Estimates for ideal, clean interfaces

orthorhombic Rb2PtS2(001)/orthorhombic Rh2O3(010)
functional: ML-estimated r2SCAN+rVV10
work of separation: 0.74 J/m²

tetragonal TaP(001)/monoclinic HfO2(11-1)
functional: ML-estimated r2SCAN+rVV10
remark: this method failed a lab check: work of separation
work of separation: 2.56 J/m²